# Estimates from a network trained on simulations for possibly hypothetical materials

When CuNiP2 [#194] is calculated with ML-PBEsol + SOC, the intrinsic resistivity at 300 K is 18 uOhm cm.

When HoRu2Si2 [#139] is calculated with ML-r²SCAN, the intrinsic resistivity at 300 K is 15 uOhm cm.

When WPd3 [#194] is calculated with ML-PBEsol + SOC, the intrinsic resistivity at 300 K is 33 uOhm cm.

When AcAgAl [#189] is calculated with ML-r²SCAN, the intrinsic resistivity at 300 K is 64 uOhm cm.

We ran ML-r²SCAN on Sr7Al6Co14Ge15 [#225] and found that its intrinsic resistivity at 300 K is 69 uOhm cm.

When Nb3B3C [#63] is calculated with ML-r²SCAN, the intrinsic resistivity at 300 K is 29 uOhm cm.

When Fe8Co3Cu2Pd2Rh26 [C2/m] is calculated with ML-r²SCAN, the intrinsic resistivity at 300 K is 27 uOhm cm.

We ran ML-PBEsol + SOC on As3Ru2Rh3C [#11] and found that its intrinsic resistivity at 300 K is 45 uOhm cm.